Output of a DFT surrogate for possibly hypothetical materials (not calculations)

We ran ML-r²SCAN with HSE06 band edges on Y(Sr) in BaSr2F6 [I4/mmm] (in the growth that favours it most) (remark: further charges may be stable) and found that its defect formation energy with EF halfway between the VBM and CBM is -2.6 eV.
We ran ML-HSE on Sr2Ca(TaO4)2 [R-3m] and found that its high-frequency dielectric constant is 3.3.